compound; space group; functional; estimated bandgap energy [eV]
BiCaTeSF; Pmm2; ML-hybrid DFT (HSE06); 1.02